These calculated values have been blurred a little, so none is exact

monoclinic HfO₂, Sn_Hf–Hᵢ pair / approximate hybrid DFT (HSE06) / (+1/-1) charge transition level below the CBM 1.39 eV